Neural-network predictions for materials that may not exist (not calculations).

ML-r2SCAN+rVV10, without spin-orbit coupling, averaged at 300 K, over all directions predicts that InBi₂BSeS₅ in Cmc2₁, orthorhombic has an average hole effective mass of 1.17 m_e. ML-r2SCAN meta-GGA gives LuAgF₄ in I4₁/amd, tetragonal a mh* of 10.8 m_e. ML-r2SCAN meta-GGA predicts that Bi₈TeP₄Se₃S₈ in P4̄, tetragonal has a mh* of 1.23 m_e. ML-r2SCAN+rVV10 gives RbKPbSe₃ in C2/m, monoclinic a mh* of 2.19 m_e. ML-r2SCAN meta-GGA predicts that SrGa2As2O7 in Cm has a mh* of 5.2 m_e. ML-r2SCAN meta-GGA predicts that Sr₃ZrGe₂Pd₂O₁₃ in Pc, monoclinic has a mh* of 4.6 m_e. ML-r2SCAN+rVV10 gives AlAsS₄ in P4̄2c, tetragonal a mh* of 1.65 m_e. ML-r2SCAN meta-GGA gives NiRuS₄ in P2₁/c, monoclinic a mh* of 1.10 m_e. ML-r2SCAN+rVV10 predicts that CsHgAlSe₃ in P1̄, triclinic has a mh* of 1.57 m_e. ML-r2SCAN+rVV10 predicts that BaSn2O3 in Pca21 has a mh* of 0.89 m_e. ML-r2SCAN meta-GGA gives Cs₂FrRuO₄ in C2, monoclinic a mh* of 19.7 m_e. ML-r2SCAN+rVV10 gives Na₄TeI₂ in I4/mmm, tetragonal a mh* of 1.83 m_e.